It is known that Li2EuGe0.9Sn0.1S4 has an ML-estimated band gap energy of 2.58 eV. It is known that Tl2Se3 has an ML-estimated formation enthalpy of -0.24 eV/atom. It is known that PdSe0.99I0.01 has an ML-estimated melting point of 1344 K. It is known that Be0.1Zn0.9S has an ML-estimated band gap energy of 3.78 eV. It is known that CaGeCuSe3 has an ML-estimated direct band gap of 2.0 eV. It is known that In0.2Ga0.5As0.5P0.8 has an ML-estimated band gap energy of 1.15 eV. It is known that Ba2NbInLa0.0288Ni0.0072O6.05 has an ML-estimated static relative permittivity of 30.6. It is known that Te0.02S0.98 has an ML-estimated band gap energy of 2.51 eV. It is known that V3Gd2Na9B2O18 has an ML-estimated melting point of 1309 K. It is known that KBiTe2O6 has an ML-estimated band gap energy of 3.63 eV. It is known that InAgMg5SeS6 has an ML-estimated band gap energy of 2.53 eV. It is known that SnCu2Cd3BeS7 has an ML-estimated band gap energy of 1.50 eV.